{"compound": "PdCu4Al2", "space_group": "I4/mmm", "method": "ML-r2SCAN", "bare plasma frequency ωpl [eV]": 6.8}
{"compound": "Y₂CoAuAl₄", "space_group": "Amm2, #38", "method": "ML-r2SCAN", "bare plasma frequency ωpl [eV]": 3.3}
{"compound": "Hf3Ir6Si2", "space_group": "Im-3m", "method": "ML-r2SCAN", "bare plasma frequency ωpl [eV]": 2.3}
{"compound": "La₃Ti₆AgN₄", "space_group": "C2/m, #12", "method": "ML-r2SCAN", "bare plasma frequency ωpl [eV]": 2.2}
{"compound": "BaMg₂In₃", "space_group": "Cmcm, #63", "method": "ML-r2SCAN", "bare plasma frequency ωpl [eV]": 3.4}
{"compound": "SrMg₂Sn₂", "space_group": "I4/mmm, #139", "method": "ML-r2SCAN", "bare plasma frequency ωpl [eV]": 2.8}
{"compound": "SnBi₂Te", "space_group": "P4/nmm, #129", "method": "ML-r2SCAN+rVV10", "bare plasma frequency ωpl [eV]": 3.0}
{"compound": "Ti3NiIr2Al3", "space_group": "P4mm", "method": "ML-r2SCAN", "bare plasma frequency ωpl [eV]": 2.3}
{"compound": "Pt₈Zn₂Ge", "space_group": "C2/m, #12", "method": "ML-r2SCAN", "bare plasma frequency ωpl [eV]": 3.6}
{"compound": "Ba6Ge5Al", "space_group": "Cmc21", "method": "ML-r2SCAN", "bare plasma frequency ωpl [eV]": 1.4}
{"compound": "L12 MgAl₃", "method": "ML-r2SCAN", "r2SCAN plasma frequency [eV]": 9.7}
{"compound": "NbPdZn₂", "space_group": "C2/m, #12", "method": "ML-r2SCAN", "bare plasma frequency ωpl [eV]": 4.5}
{"compound": "CuPt₁₂Mg₃", "space_group": "P4/mmm, #123", "method": "ML-r2SCAN", "bare plasma frequency ωpl [eV]": 5.3}
{"compound": "CaCu2Ge", "space_group": "P63/mmc", "method": "ML-r2SCAN", "bare plasma frequency ωpl [eV]": 5.3}
{"compound": "Rh₃S₄", "space_group": "C2/m, #12", "method": "ML-r2SCAN", "bare plasma frequency ωpl [eV]": 1.4}
{"compound": "Sc₆Ir₅In", "space_group": "Immm, #71", "method": "ML-r2SCAN", "bare plasma frequency ωpl [eV]": 3.1}